Surrogate-model predictions

estimated HSE06 predicts that Ge on Si's site next to interstitial Fe in 4H-SiC (remark: shallow levels aren't counted) has a ε(+1/0) − E_V of 2.06 eV.

ML-HSE06 predicts that the C_i-Na_i complex in monoclinic HfO2 (remark: shallow levels aren't counted) has a transition level above valence band (-2/-3) of 5.47 eV.